These calculated values have been blurred a little, so none is exact

| Compound | Symmetry | Case | Theory | Remark | Result |
|---|---|---|---|---|---|
| GaN (gallium mononitride) | - | Fe_Ga–V_Ga pair | approximate HSE06 | - | E_bind (Fe_Ga× + V_Ga′′ ⇌ (Fe_Ga–V_Ga)′′, > 0 is attractive) 0.55 eV |
| beta-trisilicon tetranitride | P6₃/m, no. 176 | O_N–V_Si pair | approximate HSE06 | the host may rearrange around O_N–v_Si(0); O_N–v_Si can rearrange into a lower defect; the host may rearrange around O_N(0); v_Si can rearrange into a lower defect | E_bind (neutral defects, > 0 is attractive) 5.89 eV |
| GaAs (gallium monoarsenide) | - | Cu_Ga–Hᵢ pair | approximate HSE06 | - | E_bind (Cu_Ga′′ + Hᵢ• ⇌ (Cu_Ga–Hᵢ)′, > 0 is attractive) 1.32 eV |
| zircon (ZrSiO₄) | - | F_O–Y_Zr pair | approximate HSE06 | - | E_bind (EF at midgap, > 0 is attractive) 0.7 eV |
| A-type lanthanum sesquioxide | - | Hf_La–Hf_La pair | approximate HSE06 | - | E_bind (Hf_La• + Hf_La• ⇌ (Hf_La–Hf_La)••, > 0 is attractive) -0.18 eV |
| monoclinic hafnium(IV) oxide | - | Al_Hf–Si_Hf pair | approximate HSE06 | - | E_bind (neutral defects, > 0 is attractive) 1.08 eV |
| corundum (aluminum(III) oxide) | - | F_O–Zr_Al pair | approximate HSE06 | - | E_bind (F_O′ + Zr_Al′ ⇌ (F_O–Zr_Al)′′, > 0 is attractive) 2 eV |
| AlN (aluminium nitride) | - | C_N–V_N pair | approximate HSE06 | - | E_bind (C_N′ + V_N× ⇌ (C_N–V_N)′, > 0 is attractive) 0.07 eV |